According to ML-HSE06 hybrid DFT, the point defect Al(Mg) in Sr₃Mg₂Cu₂As₄ [P-3m1] (remark: further charges may be stable) has a (-/0) acceptor level above the valence band of 1.00 eV.

At the ML-r2SCAN+rVV10 with HSE06 band edges level, Al vacancy in Ag2InAlTe4 [I-42m] (remark: further charges may be stable) shows a (-/0) acceptor level above the valence band of 0.24 eV.

At the ML-HSE06 hybrid DFT level, the point defect Ce(Na) in NaAc₃CdO₆ [R-3c] (remark: further charges may be stable) shows a (-/0) acceptor level above the valence band of 3.91 eV.

At the ML-HSE06 hybrid DFT level, the point defect Al(Sn) in Mg₂SnGeN₄ [Pmn2₁] (remark: further charges may be stable) shows a (-/0) acceptor level above the valence band of 0.70 eV.